Surrogate-model predictions

Formula, Method, Ideal work of separation (W_sep) [J/m²]
Cmc2_1 Bi2SiO5(100)/Fm-3m PrN(100), ML-predicted r²SCAN+rVV10, 1.73